Calculated results with some random noise added

m-HfO₂, substitutional titanium on the hafnium site paired with substitutional fluorine on the oxygen site (Ti_Hf–F_O) by approximate HSE06 hybrid DFT => (0/+1) level relative to the valence band maximum 3.4 eV